Estimated by a model fitted to DFT

hexagonal C(0001) on cubic Li2Se(111) by estimated r2SCAN+rVV10 (remark: this method failed a lab check: work of separation) → ideal work of separation 0.3 J m-2
tetragonal W2B(101) on fcc Cu(100) by estimated r2SCAN+rVV10 → ideal work of separation 3.9 J m-2
tetragonal MnPd(001) on D8m V5Si3(100) by estimated r2SCAN+rVV10 → ideal work of separation 4.1 J m-2
face-centered cubic Ag(110) on rhombohedral Ba2BiSbO6(0001) by estimated r2SCAN+rVV10 (remark: this method failed a lab check: work of separation) → ideal work of separation 0.7 J m-2
Al3Sc(111) on a rock salt-structured TiC(001) substrate by estimated r2SCAN+rVV10 (remark: this method has passed no lab check, and failed one on pairs that react) → ideal work of separation 2.3 J m-2
tetragonal SrGa4(101) on orthorhombic Ca2SnO4(010) by estimated r2SCAN+rVV10 (remark: this method failed a lab check: work of separation) → ideal work of separation 2 J m-2
L12 ScRh3(110) on cubic MgSe2(100) by estimated r2SCAN+rVV10 (remark: this method failed a lab check: work of separation) → ideal work of separation 2.5 J m-2
Re(0001) on a Co2Si-structured Ni2Si(210) substrate by estimated r2SCAN+rVV10 (remark: this method has passed no lab check, and failed one on pairs that react) → ideal work of separation 4.3 J m-2
hexagonal PdTe(0001) on hexagonal La(0001) by estimated r2SCAN+rVV10 → ideal work of separation 3.1 J m-2
P42/mnm MoO2(100) on I4/mmm Pt2Si(100) by estimated r2SCAN+rVV10 → ideal work of separation 1.1 J m-2
hcp Lu(10-10) on rhombohedral NaHoS2(10-14) by estimated r2SCAN+rVV10 (remark: this method failed a lab check: work of separation) → ideal work of separation 1.5 J m-2
hexagonal Co(0001) on zinc-blende ZnTe(111)A by estimated r2SCAN+rVV10 (remark: this method failed a lab check: work of separation) → ideal work of separation 1.5 J m-2
cubic ScSb(100) on orthorhombic Zr3AlN(001) by estimated r2SCAN+rVV10 → ideal work of separation 2.1 J m-2
tetragonal Nd2O2Te(103) on tetragonal LaOF(100) by estimated r2SCAN+rVV10 → ideal work of separation 1 J m-2
cubic Laves phase ZrW2(100) on cubic TiPtGe(100) by estimated r2SCAN+rVV10 (remark: this method failed a lab check: work of separation) → ideal work of separation 4.4 J m-2
CuPd(110) on a TaN(10−10) (tungsten carbide type) substrate by estimated r2SCAN+rVV10 (remark: this method has passed no lab check, and failed one on pairs that react) → ideal work of separation 2.1 J m-2